ML estimates for known or invented materials (not first-principles results).

With ML-r2SCAN, we obtain for Al<sub>6</sub>P<sub>6</sub>Sb<sub>2</sub>Ti<sub>9</sub>Zr<sub>13</sub> (Amm2) a stiffness matrix element C<sub>44</sub> of 87 GPa.

Calculations on BiInPd<sub>2</sub>Zr<sub>2</sub> (I-42d) with ML-r2SCAN yield a stiffness matrix element C<sub>44</sub> of 57 GPa.

Calculations on ZrNi4Bi16Rh7 (P3) with ML-r2SCAN yield a stiffness matrix element C<sub>44</sub> of 37 GPa.

With ML-r2SCAN, we obtain for Ag<sub>3</sub>Ge<sub>5</sub>P<sub>6</sub> (I-43m) a stiffness matrix element C<sub>44</sub> of 40 GPa.

Calculations on ErLiSe<sub>2</sub> (P2<sub>1</sub>2<sub>1</sub>2<sub>1</sub>) with ML-r2SCAN yield a stiffness matrix element C<sub>44</sub> of 29 GPa.

Calculations on Mg<sub>3</sub>RhRu<sub>2</sub>Sn<sub>3</sub> (P-62m) with ML-r2SCAN yield a stiffness matrix element C<sub>44</sub> of 51 GPa.

Calculations on HfSTe (P-3m1) with ML-r2SCAN yield a stiffness matrix element C<sub>44</sub> of 9 GPa.

With ML-r2SCAN+rVV10, we obtain for Cd<sub>14</sub>Se<sub>16</sub>Ti (P4<sub>2</sub>/mnm) a stiffness matrix element C<sub>44</sub> of 16 GPa.

Calculations on Mn<sub>2</sub>Pt<sub>2</sub>Zn<sub>3</sub> (C2/m) with ML-r2SCAN yield a stiffness matrix element C<sub>44</sub> of 75 GPa.

Calculations on Ag<sub>5</sub>Al<sub>4</sub> (Cmcm) with ML-r2SCAN yield a stiffness matrix element C<sub>44</sub> of 38 GPa.

With ML-r2SCAN, we obtain for MgRu<sub>5</sub>V<sub>4</sub> (P4/mmm) a stiffness matrix element C<sub>44</sub> of 103 GPa.

With ML-r2SCAN, we obtain for EuNiIn2 (Cmcm) a stiffness matrix element C<sub>44</sub> of 39 GPa.

With ML-r2SCAN+rVV10, we obtain for Sr2CaPd3Sb4 (P-4m2) a stiffness matrix element C<sub>44</sub> of 20 GPa.

With ML-r2SCAN+U, we obtain for AlIr<sub>2</sub>O<sub>12</sub>Sr<sub>6</sub> (C2/m) a stiffness matrix element C<sub>44</sub> of 72 GPa.

Calculations on Ba4LaSe5 (I4/mmm) with ML-r2SCAN+rVV10 yield a stiffness matrix element C<sub>44</sub> of 12 GPa.

With ML-r2SCAN, we obtain for GeSmTi (P4/nmm) a stiffness matrix element C<sub>44</sub> of 54 GPa.